Task: estimate the ML-r²SCAN+rVV10 result for Tl2NpO2Cl4 (C2/m).
Answer: E_f -1.9 eV/atom

Task: estimate the ML-r2SCAN meta-GGA result for a-SiO2/(Be,Tc)O_x/a-HfO2 (Be:Tc = 75:25 in the interlayer) (remark: a learned potential made the glass; this method failed a lab check; the HfO2 is largely crystalline).
Answer: ΔV_th 0.00 V